Wherever a method is named below, the value is a machine-learned estimate of what it would give, not a calculation or measurement. Some random noise has been added.

Note on Mg(0001) on Sc2O3(110) (bixbyite structure) with F at an areal density of 5.9 nm^-2 between them (remark: not checked against measurements): work of adhesion (energy per area to part the interface into relaxed surfaces, leaving the impurity where the energy is lower) with ML-estimated r²SCAN is about 0.99 J m⁻².
Our ML-estimated r²SCAN estimate of the segregation energy (final minus initial energy as the dopant leaves the semiconductor interior for the best interface site) for S at a site normally held by Si at the interface between Ru and Si(110) (remark: an idealized interface) is -2.2 eV.
System: the Au(001)/TaC(001) (rock salt structure) stack with 12.6 F atoms per square nanometre between the layers (remark: this method has passed no lab check, and failed one on pairs that react); functional: ML-estimated r2SCAN+rVV10; interfacial work of separation: about 0.8 J m⁻².
Within the ML-estimated HSE approximation, the binding energy (positive if they attract) (between neutral defects) for a complex of Cl replacing N and F in an interstitial position (Cl_N–F_i) in h-BN takes the value about 5.23 eV.
ML-estimated HSE pair binding energy (neutral defects, positive = bound) for an O–H defect pair (O_i–H_Ge) in zinc-blende SiGe (F-43m, #216, ordered alloy structure): about 2.1 eV.
The ML-estimated r²SCAN solute segregation energy (energy with the dopant at its preferred interface site less that with it in the semiconductor) for an interstitial Co atom at the IrSi/Si(110) interface (remark: an idealized interface) is about -1.8 eV.
The ML-estimated HSE value of the pair binding energy for neutral pair from neutral constituents (energy cost of separating the pair) for a platinum substitutional paired with a sodium substitutional (PtGe–NaGe) in diamond-cubic germanium (Fd-3m) is about 1.6 eV.
The binding energy (neutral pair from neutral constituents, > 0 is attractive) for interstitial Au next to interstitial Co in rutile SnO2 (P42/mnm), according to ML-estimated HSE, is about 1.15 eV.
For the Fe_Ti-Y_Ti complex in tetragonal SrTiO3 (I4/mcm), the pair binding energy (energy cost of separating the pair) for neutral defects expected from ML-estimated HSE is 0.54 eV.
If you need the pairing energy for neutral pair from neutral constituents (> 0 is attractive) for zirconium at the germanium position neighboring a germanium monovacancy in zinc-blende SiGe (an ordered alloy), ML-estimated HSE gives 2.9 eV.
The short answer is that the ML-estimated HSE binding energy (positive if they attract) (between neutral defects) for the Sb_{Ga}-Vac_{Ga} complex in IGZO (InGaZnO4) (P2/m, #10, an ordered alloy) is about 4.8 eV.
With the ML-estimated HSE functional, the total vacancy-dopant binding energy for a complex of one vacancy and three Be and one Zn on adjoining lattice sites in α-germanium (remark: all defects neutral) works out to about 2.7 eV.
Based on ML-estimated r2SCAN+rVV10, the relaxed adhesion energy (work per area to split the interface, minimized over which surface keeps the impurity) for Pd(001) on InTaO4(-111) (wolframite structure) with 8.4e14 atoms/cm² of Mg between them (remark: this method failed a lab check: a work of adhesion's change between two substrates) is estimated at 2.1 J m⁻².
We consider Cu(001) deposited over 7.0e14 atoms/cm² of O on ZrC(110) (rock salt structure) (remark: this method has passed no lab check, and failed one on pairs that react), for which the ML-estimated r2SCAN+rVV10 work of separation after relaxation is 2.02 J m⁻².
